formula	space group	system	functional	remark	result
C8H22N8NiO10	P-1	-	ML-r²SCAN	-	clamped-ion permittivity ε$_{∞}$ computed with the r2SCAN functional 2.63
orthorhombic Al$_{2}$TiSe$_{5}$ (aluminum titanium selenide)	Pnnm, no. 58	(100)-oriented surface, from the bulk band edges	ML-HSE06	-	ionization energy 6.16 eV
Rb2NiOF2	Immm	-	ML-HSE06	-	predicted energy gap 3.88 eV
NaNO	P21/c	F on O's site	ML-r²SCAN with HSE06 band edges	further charges may be stable	acceptor ionization energy (0/-) 2.56 eV